Machine-learning estimates, not calculations

Task: estimate the estimated HSE06 result for Na on Hf's site next to interstitial vanadium (V, which isn't a vacancy) in HfO2 (Pca21).
Answer: binding energy Eb ((Na_{Hf}–vanadiumᵢ)⁻⁶ from Na_{Hf}⁻³ + vanadiumᵢ⁻³, positive = bound) -0.73 eV

Q: What does ML-HSE06 give for Cl on O's site next to W on Zr's site in monoclinic ZrO2 (P21/c)?
A: The binding energy Eb ((Cl_{O}–W_{Zr})⁺⁵ from Cl_{O}⁺³ + W_{Zr}⁺², positive = bound) is -0.9 eV.

Q: What does ML-HSE06 give for interstitial palladium diffusion in calcium difluoride (CaF₂) (Fm3̄m) (fluorite-type, neutral charge state)?
A: The migration barrier is 0.79 eV.

Task: estimate the estimated HSE06 result for a copper interstitial defect complexed with a lithium interstitial defect (Cuᵢ–Liᵢ) in wurtzite beryllium monoxide.
Answer: binding energy Eb (neutral pair from neutral constituents, positive = bound) 3.16 eV